Within ML-r2SCAN, the (110) Ba₃In₁₅Fe₂Sn₃W₂ surface (space group C222) is found to have a γ_surf of 0.69 J/m^2. the (001) Mo₄CAs₂ surface (space group Pm) was studied in ML-r2SCAN, where its γ_surf equals 1.51 J/m^2.